# A fitted model's guesses for known or invented materials

ML-DFT-r2SCAN run on film of CaAg on AlGaN₂(0001̄) finished: interface energy = 1.03 J/m²
ML-DFT-r2SCAN run on film of NbN on ZnTe(110) finished: interface energy = 0.59 J/m²
ML-DFT-r2SCAN run on film of Yb on α-Ga₂O₃(0001) finished: interface energy = -6.57 J/m²
ML-DFT-r2SCAN run on film of WRh₃ on AlGaAs₂(001) finished: interface energy = 0.66 J/m²